ML-r2SCAN meta-GGA predicts that the (130) surface of Hf2Ti4N5 [C2/m] has a surface energy of 1.66 J/m².

ML-r2SCAN meta-GGA gives InScS3 [I41md] a static dielectric constant of 14.9.